Estimated by a model fitted to DFT

At the estimated HSE06 level, the vacancy-lithium pair (VO–LiHf) in baddeleyite-type hafnium dioxide shows a pair binding energy (neutral pair from neutral constituents, positive means attraction) of 6.77 eV.